ML-r2SCAN+rVV10 predicts that KZn2F5 (potassium zinc fluoride) in #11 has an electron effective mass of 0.5 electron masses. ML-r2SCAN with HSE06 band edges predicts that C on O's site in CaH2P2O7 in C2/c (remark: further charges may be stable) has a transition level above valence band (0/-1) of 3.3 eV. ML-r2SCAN+rVV10 gives C10H8Cl4N2Hg in #2 an electron effective mass of 4 electron masses. ML-r2SCAN predicts that the ordered Na0.75Li0.25FeO3 (10-11) surface in #146 has an ionization energy of 5.4 eV. ML-r2SCAN predicts that a (010) slab of Ba7OsPt4O21 (barium osmium platinum oxide) in #8 has a work function of 4.6 eV. ML-r2SCAN predicts that a neutral oxygen vacancy defect (v_O) in H10C10BrNO in #1 (O-rich) has a formation energy of 2.9 eV. ML-r2SCAN gives HfO2 covered by CrTa (remark: a learned potential made the glass) a unrelaxed work of separation of 3.3 J/m². ML-DD-RSH-CAM gives a phosphorus substitutional on silicon (P_Si) in SiSe2 in #14 (remark: further charges may be stable) a transition level above valence band (+1/0) of 2.2 eV. ML-r2SCAN predicts that ScIn3Se3S3 in #25 has a shear modulus of 16 GPa. ML-HSE06 predicts that a (010) slab of K5VO5 (potassium vanadium oxide) in #57 (from the bulk band edges) has an ionization energy of 3.4 eV. ML-r2SCAN gives the intermetallic Mg2Co4Pt2Rh3 (01-15) surface in #166 a surface energy of 1.9 J/m². ML-r2SCAN+U predicts that CsGdCu6O8 (cesium gadolinium copper oxide) in #200 has a shear modulus of 52 GPa.